Machine-learning estimates, not calculations

According to estimated r2SCAN, I migration by the vacancy mechanism in SiC [P63mc] (4H, on Si's site, paired with a vacancy of Si, charge -2) has a migration barrier of 3.93 eV.